Estimates, from a fitted model

Columns: ML-estimated lattice thermal conductivity [W/(m K)]; ML-estimated heat conductivity [W/(m K)]; ML-estimated enthalpy of formation [eV/at.]; ML-estimated point of fusion [kelvin]; ML-estimated Debye temperature [K]
Ta0.81RuPd0.03Ga0.97 (space group F-43m, cubic), 4.65 7.5 -0.44 1831 320
SrMg2As2, 5.8 5.8 -1.1 1755 350
MgBe(CrSb)2, 4.11 3.59 -0.20 1282 300
CaHg2Bi2 (space group P-3m1, trigonal), 0.81 5.2 -0.35 716 120
PrAs0.06N0.94, 5.1 3.63 -1.6 2366 380
Ca5B2Sb6, 1.58 1.87 -0.68 1258 240
EuZn2Bi2, 1.92 2.30 -0.47 1060 170
ReNiGe (space group Ima2, orthorhombic), 3.30 5.5 -0.15 1539 340
Tb2ZrNi4P4, 6.0 14.9 -1.2 1925 420
InRuS3, 4.55 2.52 -0.60 1264 290
Sm3HfSb5 (space group P63/mcm, hexagonal), 1.91 7.9 -1.1 1866 230
Bi2PO2, 1.48 1.61 -1.0 856 180
EuCsK5SnSb4, 0.388 0.57 -0.67 995 150
Ba0.99Sr0.01Mn2P2, 3.94 2.81 -0.9 1793 330
KCoAs2, 3.43 8.6 -0.39 1117 240
Tl2Se2.1O0.9, 0.65 0.58 -0.38 636 120